{"formula": "Na3Sr2NpS6", "sg": "C2/m", "xc": "ML-r²SCAN", "distance to the next conduction band of its spin [eV]": 0.04}
{"formula": "Fr2BiMoF6", "sg": "Fm-3m", "xc": "ML-r²SCAN+U", "distance to the next conduction band of its spin [eV]": 0.24}
{"formula": "Ge4H6CuN6Na2O4", "sg": "P2/c", "xc": "ML-r²SCAN+rVV10", "distance to the next conduction band of its spin [eV]": 0.05}
{"formula": "Tl2MnCl3F", "sg": "Immm", "xc": "ML-r²SCAN+U+rVV10", "distance to the next conduction band of its spin [eV]": 0.36}
{"formula": "K3MnI7", "sg": "P4/mbm", "xc": "ML-r²SCAN+U+rVV10", "distance to the next conduction band of its spin [eV]": 0.00}
{"formula": "SrGd2PtS5", "sg": "P4/mbm", "xc": "ML-r²SCAN", "distance to the next conduction band of its spin [eV]": 0.07}
{"formula": "manganese metagermanate (MnGeO3)", "sg": "Pbcn", "xc": "ML-r²SCAN+U", "distance to the next conduction band of its spin [eV]": 1.85}
{"formula": "Sr9NbCrNi3O16", "sg": "P2/c", "xc": "ML-r²SCAN+U", "distance to the next conduction band of its spin [eV]": 0.01}
{"formula": "SrBi6V4O20", "sg": "P-1", "xc": "ML-r²SCAN", "distance to the next conduction band of its spin [eV]": 0.01}
{"formula": "Zn2CuP9C27", "sg": "P-43m", "xc": "ML-r²SCAN", "distance to the next conduction band of its spin [eV]": 0.02}
{"formula": "Rb2MnFeF6", "sg": "Cmce", "xc": "ML-r²SCAN+U", "distance to the next conduction band of its spin [eV]": 0.03}
{"formula": "Mn3SbP6Te2O24", "sg": "P1", "xc": "ML-r²SCAN+U", "distance to the next conduction band of its spin [eV]": 0.12}
{"formula": "GeMn2TcCl8", "sg": "P2/m", "xc": "ML-r²SCAN+U+rVV10", "distance to the next conduction band of its spin [eV]": 0.13}
{"formula": "KCoPu2O4", "sg": "Cmcm", "xc": "ML-r²SCAN", "distance to the next conduction band of its spin [eV]": 0.04}
{"formula": "K2LaCeO4", "sg": "P2/m", "xc": "ML-r²SCAN+U", "distance to the next conduction band of its spin [eV]": 0.11}
{"formula": "Mn3(SbO4)(OH)4", "sg": "Pnma", "xc": "ML-r²SCAN+U", "distance to the next conduction band of its spin [eV]": 0.51}
{"formula": "B22H22CoN4O6", "sg": "P-1", "xc": "ML-r²SCAN+rVV10", "distance to the next conduction band of its spin [eV]": 0.55}
{"formula": "Sr3MnSn2O9", "sg": "P-3m1", "xc": "ML-r²SCAN+U", "distance to the next conduction band of its spin [eV]": 0.38}
{"formula": "Cs4CoF7", "sg": "P-1", "xc": "ML-r²SCAN+U", "distance to the next conduction band of its spin [eV]": 0.02}
{"formula": "C10H6CuN6O8", "sg": "P-1", "xc": "ML-r²SCAN+rVV10", "distance to the next conduction band of its spin [eV]": 0.22}
{"formula": "Li4Ce4Te4S3O", "sg": "R-3", "xc": "ML-r²SCAN", "distance to the next conduction band of its spin [eV]": 0.01}
{"formula": "IrAsSe", "sg": "R-3", "xc": "ML-r²SCAN+rVV10", "distance to the next conduction band of its spin [eV]": 0.15}
{"formula": "Cs2PbCoCl6", "sg": "Fm-3m", "xc": "ML-r²SCAN+U", "distance to the next conduction band of its spin [eV]": 0.16}
{"formula": "Ge22H34Bi2Ni2O20", "sg": "P-1", "xc": "ML-r²SCAN+rVV10", "distance to the next conduction band of its spin [eV]": 0.13}
{"formula": "Cs4Ca3Eu4HgF24", "sg": "C2", "xc": "ML-r²SCAN+U", "distance to the next conduction band of its spin [eV]": 0.04}
{"formula": "AcMn2PaS8", "sg": "I-4", "xc": "ML-r²SCAN+U", "distance to the next conduction band of its spin [eV]": 0.04}
{"formula": "K2BaU2O7", "sg": "Amm2", "xc": "ML-r²SCAN", "distance to the next conduction band of its spin [eV]": 0.02}
{"formula": "CdMn3O7", "sg": "R-3", "xc": "ML-r²SCAN+U+rVV10", "distance to the next conduction band of its spin [eV]": 0.09}
{"formula": "C4H20MnN4O18Ti6", "sg": "P-1", "xc": "ML-r²SCAN+U+rVV10", "distance to the next conduction band of its spin [eV]": 0.04}
{"formula": "KNi2Cr2F11", "sg": "I4/mmm", "xc": "ML-r²SCAN+U", "distance to the next conduction band of its spin [eV]": 0.04}
{"formula": "MnSn(VO4)2", "sg": "P21/m", "xc": "ML-r²SCAN+U", "distance to the next conduction band of its spin [eV]": 0.03}
{"formula": "Gd2MgIrO6", "sg": "P21/c", "xc": "ML-r²SCAN", "distance to the next conduction band of its spin [eV]": 0.01}